Machine-learning estimates, not calculations

We ran ML-predicted r2SCAN meta-GGA on interstitial N (Nᵢ) diffusion in α-quartz GeO₂ (P3₁21, No. 152) (3- charge state) and found that its migration barrier is 1.62 eV.

We ran ML-estimated HSE06 hybrid DFT on the complex formed by P replacing Ge and Mg replacing Ge (P_{Ge}–Mg_{Ge}) in zincblende SiGe (an ordered alloy) (remark: shallow levels aren't counted) and found that its ε(+/-) − E_v is 0.03 eV.

We ran ML-HSE06 hybrid DFT on the complex formed by Hf replacing Si and Ca replacing Si (Hf_{Si}–Ca_{Si}) in quartz (SiO₂) (P3₂21, No. 154) (remark: shallow levels aren't counted) and found that its ε(2+/+) − E_v is 0.13 eV.

When interstitial Cd (Cdᵢ) diffusion in diamond-cubic C (Fd-3m, No. 227) (neutral charge state) is calculated with ML-HSE06 hybrid DFT, the migration barrier is 4.36 eV.